Learned estimates of DFT results.

crystal, symmetry, theory, remark, result
amorphous Sn68Si23W9 oxide, -, ML-r²SCAN with HSE06's shift, a learned potential made the glass; this method failed a lab check, predicted Tauc gap 3.26 eV
In0.3125Ga0.6875P/In0.3125Al0.6875As0.9375P0.0625 on AlSb(001), -, ML-HSE06 + spin-orbit coupling, this method failed a lab check, electron barrier from the first layer into the second 0.43 eV
Y3Sb3Ga2, P-62m, ML-DFT-r2SCAN, -, shear modulus 37.7 GPa
Fm-3m Cu(111) on Pnma TlAgTe(001), -, ML-r²SCAN+rVV10 with HSE06 band edges, this method failed a lab check, electron barrier 0.28 eV
Au₂Co₅Al₆ScHo, P6̄, ML-DFT-r2SCAN, -, bulk modulus 126 GPa
Be4Hg13Te12Se5, Amm2, ML-GW (G0W0 from r²SCAN), -, predicted band gap 0.68 eV
KGa6AsSe2S9, C2/m, "ML-r²SCAN, averaged at 300 K, over all directions", -, mean hole mass 2.35 mₑ
Ge₇Si₉Sb₂₈Te₅₆ glass (at.%), -, ML-r²SCAN+D3, a learned potential made the glass, predicted gap without tail states 1.08 eV